Neural-network predictions for possibly hypothetical materials.

| formula | theory | work function difference (film minus the substrate) [eV] |
|---|---|---|
| BaNb4O6(001) [P4/mmm]/chromium aluminum carbide (0001) [P63/mmc] interface | ML-r²SCAN+rVV10 | -1.6 |
| VNi3(112) [I4/mmm]/cobalt disilicide (111) [Fm-3m] interface | ML-r²SCAN+rVV10 | -0.1 |
| NbRu(101) [P4/mmm]/AlTi4N3(0001) [P63/mmc] interface | ML-r²SCAN+rVV10 | -0.4 |
| PdGa(110) [P213]/Ta2Se(001) [P4/nmm] interface | ML-r²SCAN+rVV10 | 1.0 |
| PtTe(0001) [R-3m]/Co2MnSn(110) [Fm-3m] interface | ML-r²SCAN+rVV10 | 0.1 |
| calcium(111) [Fm-3m]/titanium monoxide (20-1) [C2/m] interface | ML-r²SCAN+rVV10 | 0.4 |
| Fm-3m TaC(100) on Fm-3m Ni(111) | ML-r²SCAN+rVV10 | -1.4 |
| titanium monosilicide (110) [Pnma]/zirconium(0001) [P63/mmc] interface | ML-r²SCAN+rVV10 | -0.3 |